# Values estimated by a neural network for possibly hypothetical materials

Q: What does ML-r²SCAN give for CuMn2Pt2 [P4/mbm]?
A: The R at λ = 550 nm is 57.5 %.